These calculated values have been blurred a little, so none is exact

HfO2 (Pca21), C on O's site next to Mg on Hf's site by approximate HSE => binding energy (positive if they attract) (C_O(-2) + Mg_Hf(-2) → C_O–Mg_Hf(-4)) -1.29 eV